Machine-learning estimates for materials that may not exist (not simulated directly).

With ML-DFT (PBEsol), we obtain for Mg8Zn2In (Immm, orthorhombic) a resistivity at 300 K of 10.9 μΩ cm.
With ML-DFT (r2SCAN), we obtain for HfRhZn (Cmcm, orthorhombic) a resistivity at 300 K of 18.3 μΩ cm.
With ML-DFT (r2SCAN), we obtain for Rh6Al5Bi (P31m, trigonal) a resistivity at 300 K of 17.1 μΩ cm.
With ML-DFT (r2SCAN), we obtain for Zr4BeB3N2 (R3m, rhombohedral) a resistivity at 300 K of 19.4 μΩ cm.
With ML-DFT (r2SCAN), we obtain for Hf4CN2 (C2/m, monoclinic) a resistivity at 300 K of 33.2 μΩ cm.
Calculations on NbInC (Pbca, orthorhombic) with ML-DFT (r2SCAN) yield a resistivity at 300 K of 26.1 μΩ cm.
With ML-DFT (PBEsol), we obtain for Cu4SnS2 (Cmcm, orthorhombic) a resistivity at 300 K of 44.7 μΩ cm.
With ML-DFT (r2SCAN), we obtain for MgTa2N3 (C2/m, monoclinic) a resistivity at 300 K of 60 μΩ cm.
With ML-DFT (r2SCAN), we obtain for Ir5Zn2Ca3 (Cmcm) a resistivity at 300 K of 61 μΩ cm.
With ML-DFT (r2SCAN), we obtain for Ti4GeSb7 (Pm, monoclinic) a resistivity at 300 K of 59 μΩ cm.
With ML-DFT (PBEsol), we obtain for Be3ZnCo3P3Ru2 (P2_1, monoclinic) a resistivity at 300 K of 45.6 μΩ cm.
With ML-DFT (r2SCAN), we obtain for AgGa4GeSb3 (P-43m, cubic) a resistivity at 300 K of 49 μΩ cm.
With ML-DFT (r2SCAN), we obtain for Mg2InN (Cmcm, orthorhombic) a resistivity at 300 K of 40.2 μΩ cm.
With ML-DFT (r2SCAN), we obtain for CaAgAs (P-62m, hexagonal) a resistivity at 300 K of 64 μΩ cm.
Calculations on BaCo2AsP (C2/m) with ML-DFT (PBEsol) yield a resistivity at 300 K of 44.6 μΩ cm.
Calculations on YMg3Ga2 (C2/m) with ML-DFT (r2SCAN) yield a resistivity at 300 K of 28.8 μΩ cm.